To the reader: each result here is what a machine-learned model estimates the named functional would give, not a calculation or measurement. Some random noise has been added.

Within surrogate r2SCAN+rVV10, the relaxed interfacial work of separation for CuAu(101) bonded to Si-ended La2SiO5(010) (X1 oxyorthosilicate structure) with Cl impurities at 4.8e14 cm⁻² in between (remark: this method failed a lab check: a work of adhesion's change between two substrates) comes to 0.6 J/m².
This section concerns CuAu(101) deposited over 3.8e14 atoms/cm² of B on Zr-ended ZrB2(0001) (aluminium diboride structure) (remark: this method has passed no lab check, and failed one on pairs that react), whose relaxed work of separation (cost per unit area of detaching the film, with the impurity on the more favourable face) in surrogate r2SCAN+rVV10 is 4.17 J/m².
Surrogate r2SCAN puts the relaxed work of separation (impurity left on the energetically preferred surface) for a layer of Sn(100) on a substrate of ZnO(10-10) (wurtzite structure) with Cr at a coverage of 2/3 ML sandwiched between them (remark: not checked against measurements) at 1.2 J/m2.
For wurtzite-type ZnO(10-10) coated with Cu(001), with 7.0 atoms/nm² of Cl at the boundary (remark: this method failed a lab check: a work of adhesion's change between two substrates), the relaxed adhesion energy (work per area to split the interface, minimized over which surface keeps the impurity) expected from surrogate r2SCAN+rVV10 is 0.3 J/m2.
According to surrogate r2SCAN+rVV10, the impurity-modified work of separation for the Cu(111)/shcherbinaite-type V2O5(001) interface with 1.1e15 Zr atoms per square centimetre (remark: this method failed a lab check: a work of adhesion's change between two substrates) equals 2.9 J/m2.
For the Cu3Au(111)/SrO(001) (rock salt structure) interface after the addition of P at a coverage of 3/4 ML (remark: this method failed a lab check: a work of adhesion's change between two substrates), the relaxed film-substrate work of separation at the surrogate r2SCAN+rVV10 level of theory is about 0.85 J/m2.
For the Bi(0001)/WO3(001) (monoclinic tungsten trioxide structure) stack with O at 1.17 monolayer coverage between the layers (remark: not checked against measurements), the impurity-modified work of separation expected from surrogate r2SCAN is 0.13 J/m².
Density functional theory with surrogate r2SCAN+rVV10 puts the work of adhesion (energy per area to part the interface into relaxed surfaces, leaving the impurity where the energy is lower) for an interface holding Si impurities at 9.3e14 cm⁻² between Ag(001) and delafossite-type PtCoO2(01-12) (remark: this method has passed no lab check, and failed one on pairs that react) at 2.0 J/m2.
Surrogate r2SCAN predicts the film-substrate work of separation (including relaxation, with the impurity remaining on the surface where it is more stable) for the interface between Pb(001) and rock salt-type TaN(110) containing H at a coverage of 0.56 ML (remark: not checked against measurements) to be about 0.5 J/m².
